compound  symmetry  method  Debye temperature of the mean phonon frequency [K]
BiNi2TaO6  Pmc2_1, #26  ML-r2SCAN+U  636
Ni2FePO6  R3, #146  ML-r2SCAN+U  821